A fitted model's guesses for materials that may not exist

Ni3 Y1 (#182) by ML-r²SCAN => estimated band gap 0.00 eV
Co1 Ga8 Li2 (#123) by ML-r²SCAN => estimated band gap 0.00 eV
Ge4 In3 K10 Mg12 O4 (#119) by ML-r²SCAN => estimated band gap 0.00 eV
Ir1 La1 Sn5 (#123) by ML-r²SCAN => estimated band gap 0.00 eV